Calculated results with some random noise added

Task: estimate the approximate DFT-HSE06 result for a Lu–W defect pair (Lu$_\text{Hf}$–W$_\text{Hf}$) in monoclinic hafnium oxide (P2$_1$/c, No. 14).
Answer: binding energy (positive if they attract) (Fermi level at mid-gap) 0.5 eV

Q: What does approximate DFT-HSE06 give for an Al–Ge defect pair (Al$_\text{Ga}$–Ge$_\text{Ga}$) in wurtzite gallium nitride?
A: The binding energy (positive if they attract) (Al_Ga(0) + Ge_Ga(+1) → Al_Ga–Ge_Ga(+1)) is -0.21 eV.

Q: What does approximate DFT-HSE06 give for a B–Li defect pair (B$_\text{Si}$–Li$_\text{i}$) in alpha-quartz silica (P3$_2$21, No. 154)?
A: The binding energy (positive if they attract) (between neutral defects) is 6.46 eV.